None of the values below was calculated or measured; each is a machine-learned estimate of what the named method would yield. Some random noise has been added.

Based on estimated DFT-r2SCAN, the segregation energy for a single Te atom replacing Ge at the interface that Ge(111) forms with PdGe (remark: an idealized interface) is estimated at about -2.6 eV.
Applied to C on a host lattice site at the interface between RhGe and SiGe(110) (remark: an idealized interface), estimated DFT-r2SCAN gives the segregation energy per dopant atom as about -0.9 eV.
The estimated DFT-r2SCAN functional places the segregation energy (final minus initial energy as the dopant leaves the semiconductor interior for the best interface site) for Ga substituting for Ge at the buried interface of RhSi-covered Ge(110) (remark: an idealized interface) at -1.0 eV.
Our estimated DFT-r2SCAN estimate of the segregation energy (energy change on moving the dopant from inside the semiconductor to its most stable interface site) for a single B interstitial at the junction of Rh₂Ge and Si(001) (remark: an idealized interface) is -3.95 eV.
Checked the estimated DFT-r2SCAN best-site segregation energy (interface minus semiconductor interior) for one P atom in place of a host Si atom placed at the Lu-on-Si(001) interface (remark: an idealized interface) and got -1.36 eV.
Within estimated DFT-r2SCAN, the interfacial segregation energy (energy at the preferred interface site, taking the semiconductor interior as zero) for a single C atom replacing Si sitting between the Pt₃In film and the Si(001) surface (remark: an idealized interface) comes to -0.9 eV.
Our estimated DFT-r2SCAN estimate of the interface segregation energy for one Bi atom in place of a host Si atom at an interface site in the Mg (hcp)/Si(001) stack (remark: an idealized interface) is -1.4 eV.
For the Ga_Si substitutional defect at the plane of contact between CoAl and Si(001) (remark: an idealized interface), the estimated DFT-r2SCAN minimum segregation energy (interface minus semiconductor interior, at the most favourable site) is -0.80 eV.
Result for the Sb-on-Ge substitution sitting between the PrYO₃ film and the Ge(001) surface (remark: an idealized interface; a learned potential made the glass), estimated DFT-r2SCAN level, minimum segregation energy (interface minus semiconductor interior, at the most favourable site): -0.68 eV.
Checked the estimated DFT-r2SCAN bulk-to-interface segregation energy for an interstitial Al atom sitting between the Pt₂Sn₃ (relaxed from COD 1522860) film and the Si(001) surface (remark: an idealized interface) and got -2.64 eV.
Using estimated DFT-r2SCAN, we find that the segregation energy per dopant atom for Pt at an interstitial site at the buried interface of PdGa₅ (relaxed from COD 1522867)-covered Si(001) (remark: an idealized interface) is about -2.8 eV.
The estimated DFT-r2SCAN number for the segregation energy per dopant atom of the Y₀.₈Al₀.₂O₁.₅/Si(001) heterointerface hosting Bi at a site normally held by Si (remark: an idealized interface; a learned potential made the glass) is -0.24 eV.
The short answer is that the estimated DFT-r2SCAN segregation energy (best interface site versus semiconductor bulk, negative values favour pile-up) for an extra Hf atom between lattice sites at the plane of contact between PtSi and Ge(110) (remark: an idealized interface) is about -2.98 eV.
Density functional theory with estimated DFT-r2SCAN puts the segregation energy (energy change on moving the dopant from inside the semiconductor to its most stable interface site) for an interstitial Ru atom placed at the SrSi-on-Si(110) interface (remark: an idealized interface) at -2.1 eV.
Within estimated DFT-r2SCAN, the segregation energy (best interface site versus semiconductor bulk, negative values favour pile-up) for the La₀.₆Sc₀.₄O₁.₅/SiGe(001) heterointerface hosting a single S atom replacing Si (remark: an idealized interface; a learned potential made the glass) comes to -1.5 eV.
For reference, the estimated DFT-r2SCAN interface segregation energy for one Ga atom in place of a host Ge atom at the junction of TiC and Ge(111) (remark: an idealized interface) is about -0.7 eV.
